Throughout this document, values are a machine-learned model's estimates of what the named functional would produce, not calculations or measurements. Some random noise has been added.

With estimated r2SCAN, the interface segregation energy (referenced to the dopant inside the semiconductor, negative if the best interface site attracts it) for an extra Ag atom between lattice sites at the Si(001) face beneath a layer of CoAl (CsCl type) (remark: an idealized interface) is -1.9 eV.
If you need the interfacial dopant segregation energy for Hf5Ge3 on Ge(111) with substitutional In at the interface (remark: an idealized interface), estimated r2SCAN gives about -0.78 eV.
In the estimated HSE06 description of rock-salt MgO containing P occupying one O site and one As atom in place of a host O atom as nearest neighbours, the neutral complex binding energy is 0.7 eV.
What does estimated HSE06 give for the neutral-state binding energy of a complex of the N_P substitutional defect and Pd at an interstitial site at nearest-neighbour separation in zinc-blende GaP? 0.8 eV.
Based on estimated r2SCAN+rVV10, the film-substrate work of separation (including relaxation, with the impurity remaining on the surface where it is more stable) for Ag(001) deposited over a sheet density of 2.4e14 B atoms per cm² on MgF2(100) (rutile structure) (remark: this method failed a lab check: a work of adhesion's change between two substrates) is estimated at 0.40 J/m2.
What does estimated r2SCAN give for the interface segregation energy (referenced to the dopant inside the semiconductor, negative if the best interface site attracts it) of substitutional Sn at the interface between amorphous Lu0.8Ti0.2O1.6 and Si(001) (remark: an idealized interface; a learned potential made the glass)? about 0.4 eV.
Turning to a single Ca atom replacing Ge and the Sn-on-Ge substitution side by side in SiGe, the estimated HSE06 defect-pair binding energy (all species neutral, positive for attraction) amounts to about 0.32 eV.
